Output of a DFT surrogate for materials that may not exist (not calculations)

- Co2CrGa (Fm-3m): ML-r2SCAN formation energy -0.09 eV per atom
- V2Pd3Pt (Pmm2), (010) surface: ML-r2SCAN work function 4.69 eV